Machine-learning estimates, not calculations

compound  method  remark  result
F-43m AlP(110)/Fm-3m KBr(110) interface  ML-predicted r²SCAN+rVV10  -  work of separation (WoS) 0.4 J m-2
R-3c NdAlO3(01-12)/Pnma Sb2S3(100) interface  ML-predicted r²SCAN+rVV10  -  work of separation (WoS) 0.7 J m-2
F-43m NiMnSb(110)/P21/m Nb2Se3(10-1) interface  ML-predicted r²SCAN+rVV10  -  work of separation (WoS) 1 J m-2
P6/mmm MgB2(10-11)/P-3m1 SnS2(0001) interface  ML-predicted r²SCAN+rVV10  this method failed a lab check: work of separation  work of separation (WoS) 1.4 J m-2
Pnma PtSi(100) on I-42d CuAlTe2(001)  ML-predicted r²SCAN+rVV10  this method failed a lab check: work of separation  work of separation (WoS) 1.5 J m-2
P4/mmm BaNb4O6(001) on Fm-3m LiI(100)  ML-predicted r²SCAN+rVV10  this method failed a lab check: work of separation  work of separation (WoS) 0.8 J m-2
P63/mmc Ti2AlC(0001)/Pbcn BiVO4(010) interface  ML-predicted r²SCAN+rVV10  this method failed a lab check: work of separation  work of separation (WoS) 3.6 J m-2
Cmcm Y3Ge4(001)/P-43m Cu3TaSe4(110) interface  ML-predicted r²SCAN+rVV10  this method failed a lab check: work of separation  work of separation (WoS) 1.1 J m-2
Cmcm ZrSi2(001) on R-3m Bi2Te2S(0001)  ML-predicted r²SCAN+rVV10  this method failed a lab check: work of separation  work of separation (WoS) 0.5 J m-2
P42/mnm TaO2(100)/Fm-3m NaF(100) interface  ML-predicted r²SCAN+rVV10  this method failed a lab check: work of separation  work of separation (WoS) 0.4 J m-2
Fd-3m C(111) on R-3c InF3(0001)  ML-predicted r²SCAN+rVV10  -  work of separation (WoS) 0.8 J m-2
Fm-3m PbSe(100)/R-3m KLaO2(0001) interface  ML-predicted r²SCAN+rVV10  -  work of separation (WoS) 0.3 J m-2
Fm-3m Li2S(110)/F-43m TbNiSb(110) interface  ML-predicted r²SCAN+rVV10  -  work of separation (WoS) 0.8 J m-2
W(110) on top of molybdenum disilicide-structured MoSi2(001)  ML-predicted r²SCAN+rVV10  this method has passed no lab check, and failed one on pairs that react  interfacial cleavage energy 4.8 J m-2
C2/m CoGe(001) on Cmce BaB2Se6(001)  ML-predicted r²SCAN+rVV10  this method failed a lab check: work of separation  work of separation (WoS) 1.2 J m-2
P4/mmm TaRu(111) on Fm-3m NbN(100)  ML-predicted r²SCAN+rVV10  -  work of separation (WoS) 3.2 J m-2